Estimates, from a fitted model

# ML-estimated static permittivity; ML-estimated formation enthalpy [eV/atom]
perovskite InDyO₃ is 15.5 -2.9
AgInTi₂Se₆ is 25.3 -0.9
Nb₄Sr₃Ba₂O₁₅ is 56 -3.2
Ca₃H₄S₂O₁₁ is 7.7 -2.2
Ba₁.₉₇Sr₀.₀₃MnSi₂O₇ is 9.1 -3.2
TiCeSi₃O₁₀ is 10.4 -3.3
Li₃.₁₂P₀.₀₇As₀.₉₃O₄ is 6.1 -2.2
Bi₂Sr₃TeO₉ is 28.6 -2.1